Surrogate-model predictions for possibly hypothetical materials:

amorphous Se76Y24 oxynitride with 24% N
functional: ML-r2SCAN
remark: a learned potential made the glass
formation energy: -1.69 eV per atom